# Predictions of a model fitted to DFT for materials that may not exist (not simulated directly)

When the (10-2) surface of C5H5CuN5O3 (space group P-1) (from the bulk band edges) is calculated with ML-r2SCAN+rVV10, the electron affinity χ is 4.56 eV.
We ran ML-HSE06 on the (112) surface of ordered SnTe₀.₅S₀.₅ (space group P-4m2) (from the bulk band edges) and found that its electron affinity χ is 4.00 eV.